Machine-learning estimates for known or invented materials (not first-principles results)

a rhombohedral TlErS2 (0001)/cubic InP (111)B junction was studied in ML-r2SCAN+rVV10 with HSE06 band edges (remark: 4f levels left out), where its valence offset (film less substrate) equals 0.1 eV.

Within ML-r2SCAN+rVV10, a-Si0.56Zr0.32Y0.07Te0.05O1.96 (remark: a learned potential made the glass) is found to have a Young's modulus of 78 GPa.

A neutral Pb vacancy in Dy2MnFePb (P4/mbm) (Pb-rich) was studied in ML-DFT (r2SCAN), where its defect formation energy equals 2.6 eV.

the Tl (0001)–β-gallia-type Ga2O3 (010) interface was studied in ML-r2SCAN+rVV10 with HSE06 band edges, where its electron barrier equals 1.2 eV.

C8H14N6Se2Zn (P-1) was studied in ML-r2SCAN+rVV10, where its hole mass equals 7 m_e.

β-Al1.25In0.5Ga0.25O3/β-In0.5Ga1.5O3 on β-Al0.5Ga1.5O3(001) was studied in an ML model of a dielectric-dependent hybrid with spin–orbit coupling (remark: this method failed a lab check), where its hole barrier from the first layer into the second equals -0.3 eV.

K2CeScSe4 (#29) was studied in ML-r2SCAN+rVV10, where its mean electron mass equals 6 m_e.

Within ML-HSE06 with spin–orbit coupling, the Ge0.9375Sn0.0625/In0.1875Al0.8125As heterojunction, coherently strained to (001)-oriented GaAs (remark: this method failed a lab check) is found to have a hole barrier from the first layer into the second of 1.1 eV.

K4NaCu3F12 (#229) was studied in ML-DFT (r2SCAN), where its estimated band gap equals 0.0 eV.

Al vacancy in Ge3Al4 (Fd-3m) was studied in ML-r2SCAN with HSE06 band edges (remark: further charges may be stable), where its transition level above valence band (0/-1) equals 0.0 eV.

amorphous Ni97H3 at 2.563 g/cm³ was studied in ML-r2SCAN+rVV10 (remark: a learned potential made the glass), where its Young's modulus equals 179 GPa.

a film of Mg on H-terminated diamond (110) was studied in ML-r2SCAN with HSE06 band edges (remark: this method failed a lab check), where its electron barrier equals 4.9 eV.